At the ML-r2SCAN with HSE06 band edges level, TiAl2 on Si(001) (remark: this method failed a lab check) shows an electron barrier of 0.3 eV.
According to ML-r2SCAN with HSE06 band edges, Ni5Ga3 on InGaP2(001) (remark: this method failed a lab check) has an electron barrier of 0.9 eV.